## LiInC4N4 [#215], neutral V_Li, Li-rich growth conditions
ML-DFT (r2SCAN) results
formation energy E_f: 6.14 eV

## SrNi2Si2 [#139], neutral V_Sr, Sr-rich growth conditions
ML-DFT (r2SCAN) results
formation energy E_f: 3.42 eV

## NbC (columbium carbide) [#225], neutral V_C, C-rich growth conditions
ML-DFT (PBEsol) results
formation energy E_f: 0.25 eV

## GeSn3O8 [#71], neutral V_Sn, Sn-rich growth conditions
ML-DFT (r2SCAN) results
formation energy E_f: 11.71 eV

## Fr2AgAuCl6 [#8], neutral V_Fr, Fr-rich growth conditions
ML-r²SCAN+rVV10 results
formation energy E_f: 5.24 eV

## YIr5Si2 [#71], neutral V_Y, Y-rich growth conditions
ML-DFT (r2SCAN) results
formation energy E_f: 5.22 eV

## N7Ga45 [#12], neutral V_Ga, Ga-rich growth conditions
ML-DFT (r2SCAN) results
formation energy E_f: -0.14 eV

## Pb2Mn3O8 [#12], neutral V_O, O-rich growth conditions
ML-r²SCAN+U results
formation energy E_f: 2.41 eV

## La15Y8In12P5Ru3 [P-1], neutral Y vacancy, Y-rich
ML-DFT (PBEsol) results
formation energy E_f: 2.24 eV

## CrRe2O8 [#164], neutral V_O, O-rich growth conditions
ML-DFT (r2SCAN) results
formation energy E_f: 3.91 eV

## Au6BiTaO8 [#3], neutral V_O, O-rich growth conditions
ML-hybrid DFT (HSE06) results
formation energy E_f: 2.11 eV

## KLa(CO3)2 [#15], neutral V_O, O-rich growth conditions
ML-DFT (r2SCAN) results
formation energy E_f: 4.50 eV

## Al4Te3S [I-42m], neutral Al vacancy, Al-rich
ML-r²SCAN+rVV10 results
formation energy E_f: 0.68 eV

## Hf4MoC3N2 [R-3m], neutral N vacancy, N-rich
ML-DFT (r2SCAN) results
formation energy E_f: 2.92 eV

## NbSe (niobium monoselenide) [#221], neutral V_Nb, Nb-rich growth conditions
ML-DFT (r2SCAN) results
formation energy E_f: 0.33 eV

## Ni2NbO5 [#9], neutral V_Nb, Nb-rich growth conditions
ML-r²SCAN+U results
formation energy E_f: 12.25 eV